## double perovskite FeLaNaO<sub>6</sub>W, neutral iron-site vacancy, Fe-rich
ML-r2SCAN+U results
E<sub>f</sub>: 1.7 eV

## HfTe<sub>2</sub>–ML arsenene interface
ML-r2SCAN+rVV10 results
unrelaxed work of separation W<sub>sep</sub>: 0.2 J/m²

## FeCoNbB metallic glass (atomic ratio Fe:Co:Nb:B = 47:18:16:19)
ML-DFT-r2SCAN results
remark: a learned potential made the glass
material density: 7.8 g/cm3

## K2Na2OBr2 [I4/mmm]
ML-DFT-r2SCAN results
remark: without LO-TO splitting
top zone-centre optical mode: 356 cm⁻¹

## Sc3CoZn [Fmmm], (015) surface
ML-DFT-r2SCAN results
work function Φ: 3.4 eV

## CuGePt<sub>7</sub>Si<sub>7</sub>Ta<sub>11</sub> [Cmmm]
ML-DFT-PBEsol results
estimated band gap: 0.0 eV

## Ba<sub>3</sub>Ca<sub>5</sub>Sr [P6<sub>3</sub>/mcm]
ML-DFT-r2SCAN results
E<sub>form</sub>: 0.0 eV/atom

## a-Al<sub>21.2</sub>Si<sub>18.8</sub>O<sub>40.8</sub>N<sub>19.2</sub>
ML-DFT-r2SCAN results
remark: a learned potential made the glass
per-atom formation energy: -2.3 eV/atom

## InNbO<sub>4</sub> [C2/m], niobium-site vacancy
ML-DFT-HSE06 results
remark: further charges may be stable
ε(0/−) − E<sub>v</sub>: 2.0 eV

## junction between BaSn<sub>0.75</sub>Ge<sub>0.25</sub>O<sub>3</sub> and KTaO<sub>3</sub> on YScO<sub>3</sub>(001)
an ML model of a dielectric-dependent hybrid with spin–orbit coupling results
remark: this method failed a lab check
valence band discontinuity ΔE<sub>v</sub> (positive if higher in the first layer): -0.1 eV

## Mo5Si3 [I4/mcm], (112) surface
ML-DFT-r2SCAN results
surface energy: 2.5 J/m²

## bilayer NiI2O8
ML-r2SCAN+rVV10 results
remark: this method failed a lab check
separation energy per unit area: 0.50 J/m²